Surrogate-model predictions

4H-SiC, complex of one Cr atom in place of a host Si atom and K substituting for Si at nearest-neighbour separation by surrogate HSE06 → fixed-charge binding energy for Cr_Si(+1) + K_Si(+1) → Cr_Si–K_Si(+2) 0.4 eV
monoclinic HfO2, K atom at an interstitial site beside P at a Hf site by ML-estimated HSE06 → binding energy for all-neutral constituents 2.69 eV
wurtzite GaN, complex of Y in place of one Ga atom and an extra, interstitial O atom by ML-estimated HSE06 → binding energy (attraction positive) for Y_Ga(0) + O_i(+1) → Y_Ga–O_i(+1) 0.53 eV
α-Al2O3, nearest-neighbor pair of a Sn atom occupying an Al site and Mo in place of one Al atom by ML-estimated HSE06 → energy lowering upon pairing, Mo_Al(0) + Sn_Al(+1) → Mo_Al–Sn_Al(+1) 0.14 eV